Pd5B2/InGaP2(001) contact
functional: ML-DFT (r2SCAN)
interface energy E_int: 0.42 J m⁻²

CsHPo (Amm2), (100) surface
functional: ML-r2SCAN+rVV10
E_surf: 0.22 J m⁻²

SbO(AsO4) (Cc), (010) surface, from the bulk band edges
functional: ML-r2SCAN+U
ionization potential (IP): 9.79 eV

BrClTe2Y2 (No. 119), carriers: electrons
functional: ML-HSE06 with spin-orbit coupling where it matters, over all directions
electron band mass: 0.47 m_e